| crystal | space group | case | method | remark | result |
|---|---|---|---|---|---|
| Na14Mg2Zr7Nb2O28 | P-1, triclinic | - | ML-r2SCAN meta-GGA | - | static dielectric constant 21.0 |
| non-crystalline silicon hafnium oxynitride (Si0.78Hf0.22O0.255N1.163) | - | - | ML-r2SCAN+rVV10 | a learned potential made the glass | density 4.67 g/cm³ |
| junction between In0.3125Ga0.6875As0.3125Sb0.6875 and GaSb, strained to AlAs0.5Sb0.5 (001) | - | - | ML-HSE06+SOC | this method failed a lab check | electron barrier from the first layer into the second 0.44 eV |
| Si0.8125Ge0.1875/In0.25Ga0.75P on GaAs0.125P0.875(001) | - | - | ML-HSE06+SOC | this method failed a lab check | electron barrier from the first layer into the second 0.49 eV |
| P4/nmm CaHCl(001) on Fm-3m Ba2MgWO6(100) | - | - | ML-r2SCAN+rVV10 with HSE06 band edges | - | valence offset (film less substrate) -0.76 eV |
| Y3Ag2Al7 | R-3m, rhombohedral | single Ag ↔ Al site swap, charge: 0 | ML-r2SCAN meta-GGA | - | energy to exchange two nearby atoms 0.55 eV |
| non-crystalline Si0.61Al0.24P0.15O1.96 | - | - | ML-r2SCAN+rVV10 | a learned potential made the glass | density 2.33 g/cm³ |
| Pm-3m TlCl(110) on Fm-3m PbS(100) | - | - | ML-r2SCAN+rVV10 with HSE06 band edges | - | valence offset (film less substrate) -1.55 eV |
| amorphous Ti66Si34 oxide | - | - | ML-r2SCAN+rVV10 | a learned potential made the glass | density 3.20 g/cm³ |
| MoRh6Pd | P-6m2, hexagonal | (10-11) facet | ML-r2SCAN meta-GGA | - | work function 4.66 eV |
| La8Mg4Ag3RhO24 | C2/m, monoclinic | Mg(Rh), at the defect's most favorable μ limit | ML-r2SCAN with HSE06 band edges | further charges may be stable | formation energy with Fermi level in mid gap 0.95 eV |
| C4H8Li2O8 | P-1, triclinic | - | ML-HSE06 hybrid DFT | - | static dielectric constant 4.23 |
| Ruddlesden-Popper SrSm2Al2O7 | - | - | ML-r2SCAN meta-GGA | - | hole mass 1.61 m_e |
| β-BaO2H2 (001)/cubic CuCl (111)A heterointerface | - | - | ML-r2SCAN+rVV10 with HSE06 band edges | - | valence offset (film less substrate) -1.98 eV |
| ThNCl (2L) | - | - | ML-r2SCAN+rVV10 | this method failed a lab check | work of separation 0.422 J/m² |
| Cd2Pd3O8 | C2/m, monoclinic | - | ML-r2SCAN+U, with HSE06's ε∞ | - | static dielectric constant 11.0 |